Neural-network predictions (not simulated directly).

When K2Y2Bi2S [I4/mmm] is calculated with ML-r2SCAN+rVV10, the plasma frequency is 1.4 eV. We ran ML-r2SCAN on Na₃Ac₂Al₆In₃Au₁₄ [#38] and found that its E_form is -0.5 eV atom⁻¹.